Estimated by a model fitted to DFT

* zircon-type HfSiO₄, substitutional manganese on the silicon site next to antisite silicon on the hafnium sublattice: ML-estimated HSE06 complex binding energy (positive means attraction) for (Mn_{Si}-Si_{Hf}) (q = -1) from Mn_{Si} (q = -1) + Si_{Hf} (q = 0) 1.08 eV
* zinc blende Si₀.₅Ge₀.₅, substitutional boron on the silicon site next to substitutional bismuth on the germanium site, ordered mixed crystal: ML-HSE06 complex binding energy (positive means attraction) for neutral defects 1.66 eV
* 4H-SiC, antisite silicon on the carbon sublattice next to substitutional zinc on the silicon site: ML-predicted HSE06 complex binding energy (positive means attraction) for neutral defects 1.73 eV
* h-BN, substitutional aluminum on the boron site next to substitutional tantalum on the boron site: ML-estimated HSE06 complex binding energy (positive means attraction) for (Al_{B}-Ta_{B}) (q = 0) from Al_{B} (q = 0) + Ta_{B} (q = 0) 0.7 eV
* monoclinic ZrO₂ (space group P2₁/c), zirconium-site vacancy next to interstitial nitrogen: ML-predicted HSE06 complex binding energy (positive means attraction) for Fermi level in the middle of the gap 3.41 eV
* InGaZnO4 (space group P2/m), B on Zn's site next to Sn on Zn's site, an ordered alloy: surrogate HSE06 complex binding energy (positive means attraction) for (B_{Zn}-Sn_{Zn}) (q = +3) from B_{Zn} (q = +1) + Sn_{Zn} (q = +2) -0.38 eV
* diamond cubic Si, carbon substitutional next to a palladium substitutional: surrogate HSE06 complex binding energy (positive means attraction) for (C_{Si}-Pd_{Si}) (q = 0) from C_{Si} (q = 0) + Pd_{Si} (q = 0) 0.62 eV
* low quartz (SiO₂), substitutional boron on the silicon site next to interstitial copper: ML-estimated HSE06 complex binding energy (positive means attraction) for Fermi level in the middle of the gap 1.67 eV